Estimates for ideal, clean interfaces

the vanadium(110)/dinickel boride (101) interface was studied in surrogate r2SCAN+rVV10 (remark: this method has passed no lab check, and failed one on pairs that react), where its interfacial work of separation equals 5.28 J/m2.